{"compound": "LuUTe3PdS", "space_group": "P3m1, trigonal", "method": "ML-DFT-HSE06", "estimated E_g [eV]": 0.1}
{"compound": "NaSn2Br3Cl2", "space_group": "Pm, monoclinic", "method": "ML-DFT-HSE06", "estimated E_g [eV]": 3.0}
{"compound": "RbFeTi3O8", "space_group": "Cm, monoclinic", "method": "ML-DFT-HSE06", "electronic dielectric constant": 4.6}
{"compound": "junction between InGaSb (In fraction 0.4375) and InGaSb (In fraction 0.125), pseudomorphic on InP(110)", "method": "ML-HSE06 + spin-orbit coupling", "remark": "this method failed a lab check", "valence-band edge of In0.4375Ga0.5625Sb above that of In0.125Ga0.875Sb [eV]": 0.1}
{"compound": "MgZnS2", "space_group": "Pmc21", "system": "Fe on Mg's site", "method": "ML-r2SCAN with HSE06 band edges", "remark": "further charges may be stable", "acceptor ionization energy (-/0) [eV]": 3.6}
{"compound": "SiO2/HfO2 (amorphous, oxide dipole layer with V/Al = 75/25)", "method": "ML-DFT-r2SCAN", "remark": "a learned potential made the glass; this method failed a lab check; the HfO2 is largely crystalline", "ΔV_T [V]": -0.07}
{"compound": "Al(110)–single-layer GaS interface", "method": "ML-r2SCAN+rVV10", "unrelaxed interfacial cleavage energy [J m⁻²]": 0.3}
{"compound": "Mn2FeAl3", "space_group": "P-3m1, trigonal", "method": "ML-DFT-r2SCAN", "ρ(300 K) [uOhm cm]": 29}
{"compound": "Pm-3m ScAl3(100) on a P-1 Nb2Se9(001) substrate", "method": "ML-r2SCAN+rVV10", "remark": "this method failed a lab check", "work of separation (WoS) [J m⁻²]": 2.0}
{"compound": "Co6AlSi", "space_group": "P4/mmm", "method": "ML-DFT-r2SCAN", "Drude plasma energy ħΩ_p [eV]": 5.9}
{"compound": "Be(0001) bonded to LaGaO3(120)", "method": "ML-r2SCAN+rVV10 with HSE06 band edges", "electron barrier height [eV]": 2.0}
{"compound": "BTe", "space_group": "Pm-3m, cubic", "system": "(100) facet", "method": "ML-r2SCAN+rVV10", "work function [eV]": 4.6}